Q: What does ML-r²SCAN+rVV10 give for C2H6Ge2S6 in P21/c?
A: The distance to the next conduction band is 0.01 eV.

Task: estimate the ML-r2SCAN meta-GGA result for SrZnGaCl7 in P21/c.
Answer: distance to the next conduction band 0.35 eV

Task: estimate the ML-r²SCAN+rVV10 result for TlGa3S5 in P21/c.
Answer: distance to the next conduction band 0.00 eV

Q: What does ML-r2SCAN meta-GGA give for Ba3(AsO)2(PO4)4 in P-1?
A: The distance to the next conduction band is 0.44 eV.